Values estimated by a neural network for materials that may not exist (not simulated directly):

| Formula | Space group | Functional | ħω_p [eV] |
|---|---|---|---|
| tetragonal Ga3ZnMn4La2 | P-4m2 | ML-r²SCAN | 1.91 |
| monoclinic HfCa | C2 | ML-r²SCAN | 2.07 |